ML estimates for possibly hypothetical materials:

We ran ML-r2SCAN+U and HSE06 on AlSeIrO6 in P42nm and found that its vibrational part of the static dielectric constant is 7.0.
When K3TiVCo3O10 in I41md is calculated with ML-PBEsol+U, the vibrational part of the static dielectric constant is 8.8.
We ran ML-r2SCAN+U and HSE06 on NaSi3Ag2F15 in C2/c and found that its vibrational part of the static dielectric constant is 3.07.
When WMo2Te2As4 in P3m1 is calculated with ML-r2SCAN and r2SCAN+rVV10, the vibrational part of the static dielectric constant is 0.92.
When PrMgGeBi2BrO7 in P-1 is calculated with ML-r²SCAN, the vibrational part of the static dielectric constant is 17.2.
We ran ML-r²SCAN on CaSm4TiGeO11 in Cm and found that its vibrational part of the static dielectric constant is 14.2.
We ran ML-r²SCAN on Ca3GaRhO6 (calcium gallium rhodium oxide) in R-3c and found that its vibrational part of the static dielectric constant is 10.7.
When CsAsO2Li2H4 in Pn-3 is calculated with ML-r²SCAN, the vibrational part of the static dielectric constant is 4.53.
When SrB2S4 in P21/c is calculated with ML-r²SCAN, the vibrational part of the static dielectric constant is 5.1.
We ran ML-r²SCAN on Ca3MgZr2O8 (calcium magnesium zirconium oxide) in Pmn21 and found that its vibrational part of the static dielectric constant is 23.6.
We ran ML-r²SCAN on NaBiS2 (sodium bismuth disulfide) in R-3m and found that its vibrational part of the static dielectric constant is 46.
We ran ML-r²SCAN on ZrPb3O8 (zirconium lead oxide) in Immm and found that its vibrational part of the static dielectric constant is 16.1.